Estimated by a model fitted to DFT

Ge in Fd-3m, Nb_Ge-V_Ge pair carrying total charge -1, diamond-cubic by ML-predicted r2SCAN → activation energy for migration 1.65 eV
SiC in P63mc, W(i) [+1], 4H by ML-estimated r2SCAN → migration energy 2.44 eV
LaAlO3 in R-3c, Ta_i^+1, rhombohedral by surrogate r2SCAN → energy barrier for diffusion (excluding formation) 1.47 eV
HfO2 in P21/c, interstitial In diffusion, monoclinic, charge +3 by estimated r2SCAN → migration barrier 2.33 eV
SnO in P4/nmm, As interstitial [+1], tetragonal by ML-HSE06 → migration enthalpy 0.89 eV
GaAs in F-43m, Cl_As with a neighbouring V_As in charge state -1, zinc-blende by ML-estimated r2SCAN → migration barrier 2.72 eV
C in Fd-3m, diffusing Ru interstitials carrying total charge +2, diamond-cubic by ML-predicted HSE06 → diffusion barrier 3.68 eV
CaF2, mobile interstitial Si in the 0 charge state, fluorite-type by estimated r2SCAN → migration energy 0.82 eV
rutile TiO2, As interstitial [+1] by ML-r2SCAN → hopping barrier for long-range diffusion 0.84 eV
ZrO2 in P42/nmc, Au in interstitial configuration, q = +3, tetragonal by estimated r2SCAN → long-range migration barrier 2.24 eV
YF3, diffusing B interstitials with charge -1, orthorhombic by estimated r2SCAN → migration barrier 1.07 eV
Al2O3, S atom at an interstitial site in the 0 charge state, corundum by ML-predicted r2SCAN → diffusion barrier 1.5 eV
CdTe, I_int in the +3 charge state, zinc-blende by ML-estimated r2SCAN → hopping barrier for long-range diffusion 0.93 eV
zinc-blende BAs, Be interstitial, q = +2 by surrogate HSE06 → migration barrier 1.04 eV
Cu2O, mobile interstitial S [-2], cuprite by ML-estimated r2SCAN → migration barrier 0.39 eV
YOF in R-3m, migration of interstitial phosphorus, rhombohedral, charge +1 by ML-HSE06 → migration barrier 1.18 eV